These calculated values have been blurred a little, so none is exact

Formula  Symmetry  Case  Theory  Remark  Result
Si2N2O  Cmc21  Au migration by the interstitial mechanism, orthorhombic, charge +1  approximate r2SCAN meta-GGA  -  migration barrier (along [0 0 1]) 0.07 eV
strontium titanate  I4/mcm  migration of the Cl(O)–V(O) pair, tetragonal, triply positive  approximate r2SCAN meta-GGA  The guest and the vacancy have formal charges of one sign, so they may repel, and be kept together only by the definition  migration barrier (in all three dimensions) 0.83 eV
silicon carbide  F-43m  migration of the As(Si)–V(Si) pair, 3C, net charge 0, unpaired electrons: 1  approximate HSE06 hybrid DFT  -  migration barrier (in all three dimensions) 4.91 eV
tin dioxide  P4_2/mnm  migration of the Sr(Sn)–V(Sn) pair, rutile, net charge -6  approximate r2SCAN meta-GGA  The guest and the vacancy have formal charges of one sign, so they may repel, and be kept together only by the definition  migration barrier (in all three dimensions) 2.53 eV
scandium oxide  Ia-3  migration of the vanadium interstitial, bixbyite, doubly positive, unpaired electrons: 3  approximate r2SCAN meta-GGA  -  migration barrier (in all three dimensions) 2.05 eV
Si  Fd-3m  Cu migration by the interstitial mechanism, diamond-cubic, charge +1  approximate r2SCAN meta-GGA  -  migration barrier (in all three dimensions) 0.4 eV
titanium dioxide  P4_2/mnm  migration of the Cr interstitial, rutile, triply positive, unpaired electrons: 3  approximate r2SCAN meta-GGA  By the program's test, r2SCAN's top is a crossing of two electronic states, and not a smooth saddle  migration barrier (along [0 0 1]) 1.19 eV
BN  F-43m  Cu migration by the interstitial mechanism, zinc-blende, charge +1  approximate r2SCAN meta-GGA  -  migration barrier (in all three dimensions) 0.52 eV